Approximate values from a learned model for materials that may not exist:

When the (001) surface of NbCd3In8Sn4As16 (space group I-4m2) is calculated with ML-r²SCAN+rVV10, the E$_{surf}$ is 0.8 J m⁻².